We used a machine-learned model to estimate what the named method would give for every value below; these are not calculations or measurements. Some random noise has been added.

Method: ML-r²SCAN; property: segregation energy (minimum dopant energy over interface sites minus its energy within the semiconductor); structure: one sulfur atom in place of a host Si atom at the boundary between Si(001) and a film of PtSn2 (remark: an idealized interface); value: about -2.1 eV.
Here the film-substrate work of separation (including relaxation, with the impurity remaining on the surface where it is more stable) for Ti(0001) in contact with β-YF3-structured YF3(001) across an interface containing carbon at a dose of 8.0e14 cm^-2 (remark: not checked against measurements) is given by ML-r²SCAN as about 1.8 J/m2.
At the ML-HSE06 level, the pair dissociation energy (energy needed to split the neutral pair into isolated neutral defects) for the Nb_Mo substitutional defect and an adsorbed copper atom side by side in 1L-MoSe2 is about 1.80 eV.
This section concerns a missing O atom adjacent to Sb on the O site in cuprite (Cu2O), whose binding energy (positive if they attract) (between neutral defects) in ML-HSE06 is 1.1 eV.
According to ML-r²SCAN, the relaxed interfacial work of separation for an overlayer of In(101) on anti-anatase-structured Mo2N(100) with an amount of sulfur equivalent to 1/4 ML at the buried interface (remark: not checked against measurements) equals about 0.5 J/m2.
For a single iron interstitial at the a-Y2O3/Si(001) interface (remark: an idealized interface; a learned potential made the glass), we find the ML-r²SCAN dopant segregation energy (best interface site relative to the semiconductor interior, negative if the interface is preferred) to be -0.1 eV.
Our ML-r²SCAN estimate of the separation energy per unit area (after relaxation, impurity kept on the side that minimizes the energy) for Al3Sc(111) on FeB-structured HfSi(210) with nitrogen at an areal density of 3.8 nm^-2 trapped beneath the film (remark: not checked against measurements) is 2.3 J/m2.
For a single hydrogen interstitial in the interfacial region of Nb5Si3/Ge(111) (remark: an idealized interface), the energy of segregation (dopant at the optimal interface site minus dopant in the semiconductor) at the ML-r²SCAN level of theory is -2.0 eV.
Q: What is the ML-HSE06 binding energy of the complex (energy released on pairing) for neutral defects for the fluorine–oxygen complex (F(Si)–O(i)) in zinc-blende SiGe (ordered arrangement of the alloy atoms)? A: about 2.0 eV.
Note on the vacancy–La complex (v_Si–La_Si) in 4H-silicon carbide: complex binding energy (energy cost of separating the pair) for neutral defects with ML-HSE06 is 1.56 eV.
The dopant segregation energy obtained with ML-r²SCAN for tellurium substituting for Ge located at the Ge(110)/Cu boundary (remark: an idealized interface) is -1.9 eV.
As for a complex of a substitutional Nb dopant and a substitutional P dopant (NbGe–PGe) in Ge, the binding energy (positive if they attract) (between neutral defects) with ML-HSE06 comes out at 1.50 eV.
